Properties predicted by machine learning for possibly hypothetical materials (not calculations).

With ML-HSE06 + SOC, we obtain for HgMgSe (Hg fraction 0.0625)/InP on Al0.875Ga0.125Sb(001) an estimated bandgap of Hg0.0625Mg0.9375Se of 2.61 eV.
With ML-HSE06 + SOC, we obtain for InGaAs (In fraction 0.4375)/InAlP (In fraction 0.875) on GaAs(001) an estimated bandgap of In0.4375Ga0.5625As of 0.80 eV.
With ML-HSE06 + SOC, we obtain for Zn0.9375Mg0.0625S0.25Se0.625Te0.125/HgMgS (Hg fraction 0.0625) on GaP(001) an estimated bandgap of Zn0.9375Mg0.0625S0.25Se0.625Te0.125 of 2.16 eV.
With ML-HSE06 + SOC, we obtain for In0.4375Ga0.5625As0.0625P0.9375/Al0.1875Ga0.8125As on GaAs(001) an estimated bandgap of In0.4375Ga0.5625As0.0625P0.9375 of 1.89 eV.
Calculations on AlAsP (P fraction 0.625)/InP on In0.4375Al0.5625As0.4375P0.5625(001) with ML-HSE06 + SOC yield an estimated bandgap of AlAs0.375P0.625 of 1.74 eV.
With ML-HSE06 + SOC, we obtain for In0.5625Ga0.4375As0.125P0.875/InP on GaAs(110) an estimated bandgap of In0.5625Ga0.4375As0.125P0.875 of 1.70 eV.
Calculations on AlGaAs (Al fraction 0.9375)/AlGaAs (Al fraction 0.5625) on In0.8125Al0.1875P(001) with ML-HSE06 + SOC yield an estimated bandgap of Al0.9375Ga0.0625As of 1.76 eV.
With ML-HSE06 + SOC, we obtain for AlAs/Hg0.0625Zn0.9375Se0.9375Te0.0625 on GaAs(001) an estimated bandgap of AlAs of 1.99 eV.
With ML-HSE06 + SOC, we obtain for Si0.75Ge0.25/Si0.8125Ge0.1875 on Si0.34375Ge0.65625(001) an estimated bandgap of Si0.75Ge0.25 of 0.76 eV.
Calculations on InGaP (In fraction 0.4375)/SiGe (Ge fraction 0.8125) on InAs(001) with ML-HSE06 + SOC yield an estimated bandgap of In0.4375Ga0.5625P of 0.65 eV.
Calculations on In0.3125Al0.6875As0.1875P0.8125/AlAs on GaAs(001) with ML-HSE06 + SOC yield an estimated bandgap of In0.3125Al0.6875As0.1875P0.8125 of 2.08 eV.
With ML-HSE06 + SOC, we obtain for InGaAs (In fraction 0.75)/In0.125Al0.6875Ga0.1875As0.3125P0.6875 on AlAs0.375Sb0.625(001) an estimated bandgap of In0.75Ga0.25As of 0.385 eV.
With ML-HSE06 + SOC, we obtain for GaAs/In0.125Al0.875As0.125P0.875 on GaAs(001) an estimated bandgap of GaAs of 1.30 eV.
With ML-HSE06 + SOC, we obtain for InGaAs (In fraction 0.375)/InAsP (P fraction 0.5) on InAs(001) an estimated bandgap of In0.375Ga0.625As of 0.268 eV.
With ML-HSE06 + SOC, we obtain for In0.1875Ga0.8125As0.625Sb0.375/In0.875Al0.125As0.375P0.625 on In0.8125Ga0.1875As(001) an estimated bandgap of In0.1875Ga0.8125As0.625Sb0.375 of 0.383 eV.
With ML-HSE06 + SOC, we obtain for ZnSeTe (Te fraction 0.0625)/SiGe (Ge fraction 0.78125) on Si0.125Ge0.875(110) an estimated bandgap of ZnSe0.9375Te0.0625 of 2.16 eV.